Estimated by a model fitted to DFT

Task: estimate the estimated r2SCAN+rVV10 result for a rhombohedral As(0001)/tetragonal TiAl$_{3}$(101) stack.
Answer: work of separation 1.9 J/m²

Q: What does estimated r2SCAN+rVV10 give for a fcc Au(111)/hexagonal Nb$_{5}$N$_{6}$(0001) stack?
A: The work of separation is 2.4 J/m².

Task: estimate the estimated r2SCAN+rVV10 result for a cubic CaS(100)/orthorhombic Sr$_{3}$Sn$_{2}$O$_{7}$(100) stack.
Answer: work of separation 1.5 J/m²

Q: What does estimated r2SCAN+rVV10 give for Pmn21 Cu3AsS4(010) on Fm-3m SrF2(111)?
A: The work of separation is 0.3 J/m².

Q: What does estimated r2SCAN+rVV10 give for a film of Mg(0001) on O-terminated delafossite-structured PtCoO$_{2}$(01$\bar{1}$1) (remark: this method has passed no lab check, and failed one on pairs that react)?
A: The work of separation is 3.2 J/m².

Q: What does estimated r2SCAN+rVV10 give for an orthorhombic W$_{2}$C(101)/hexagonal Mo$_{2}$GaC(10$\bar{1}$2) stack?
A: The work of separation is 4.9 J/m².

Q: What does estimated r2SCAN+rVV10 give for a rutile RuO$_{2}$(100)/γ-Sr$_{2}$GeSe$_{4}$(100) stack (remark: this method failed a lab check: work of separation)?
A: The work of separation is 0.6 J/m².

Q: What does estimated r2SCAN+rVV10 give for a C15 YPt$_{2}$(110)/monoclinic Pt$_{3}$Si(10$\bar{1}$) stack?
A: The work of separation is 4 J/m².

Task: estimate the estimated r2SCAN+rVV10 result for an orthorhombic NiSi(001)/hexagonal Tm(10$\bar{1}$1) stack.
Answer: work of separation 3.8 J/m²

Q: What does estimated r2SCAN+rVV10 give for a hexagonal LaZn$_{5}$(10$\bar{1}$0)/wurtz-stannite AgCd$_{2}$GaS$_{4}$(100) stack (remark: this method failed a lab check: work of separation)?
A: The work of separation is 1.6 J/m².

Q: What does estimated r2SCAN+rVV10 give for a hexagonal CdS(0001)B/trigonal La$_{2}$O$_{2}$Se(0001) stack?
A: The work of separation is 0.8 J/m².

Task: estimate the estimated r2SCAN+rVV10 result for a cubic SrPd$_{2}$(100)/fcc Pt(111) stack.
Answer: work of separation 3 J/m²

Q: What does estimated r2SCAN+rVV10 give for Cmcm InBr(010) on Pbca ZnSb(001)?
A: The work of separation is 0.3 J/m².

Q: What does estimated r2SCAN+rVV10 give for a rhombohedral PdCoO$_{2}$(01$\bar{1}$2)/scheelite-type SrZnF$_{4}$(101) stack (remark: this method failed a lab check: work of separation)?
A: The work of separation is 1.1 J/m².

Q: What does estimated r2SCAN+rVV10 give for an ε-Cu$_{15}$Si$_{4}$(100)/tetragonal Ag$_{2}$BaGeS$_{4}$(001) stack (remark: this method failed a lab check: work of separation)?
A: The work of separation is 1.1 J/m².

Q: What does estimated r2SCAN+rVV10 give for a cubic Ba$_{2}$MgWO$_{6}$(100)/cubic KZnF$_{3}$(100) stack?
A: The work of separation is 2.1 J/m².